film of Pbcn Mo2C(010) on R-3m Al4C3(0001)
functional: ML-r²SCAN+rVV10 with HSE06 band edges
remark: this method failed a lab check
n-type SBH: 0.70 eV